A fitted model's guesses for possibly hypothetical materials.

Formula; Space group; Case; Theory; Remark; Result
La7Sc8CrO24; P-1; -; ML-DFT (r2SCAN); -; predicted energy gap 3.09 eV
Cs2HgPo; Fm-3m; -; ML-r2SCAN and r2SCAN+rVV10; -; electronic dielectric constant 6.01
NaN3(01-12) (R-3m) on top of B4C(010) (Cm); -; -; ML-r2SCAN+rVV10; this method failed a lab check; W_sep 1.27 J/m^2
amorphous Si85Al9Ti6 oxynitride with 30% N; -; -; ML-DFT (r2SCAN); a learned potential made the glass; formation energy per atom -2.29 eV atom⁻¹
Ge3P4; P-43m; oxygen substituting for phosphorus (O_P), at the chemical potential limit most favorable to the defect; ML-r2SCAN with HSE06 band edges; further charges may be stable; defect formation enthalpy with the Fermi energy at midgap 2.06 eV
CaSmFeWO6; P1; -; ML-r2SCAN+U and HSE06; -; low-frequency dielectric constant 21.3
Cu2Be13Te14; Pm; temperature: 300; ML-DFT (r2SCAN); -; lattice contribution to the thermal conductivity at 300 K (directional average, single isotope per element, r2SCAN + BTE) 6.7 W/(m·K)
Hf6Sc6Al11Hg3N; P4/mmm; -; ML-DFT (r2SCAN); -; bulk modulus 106 GPa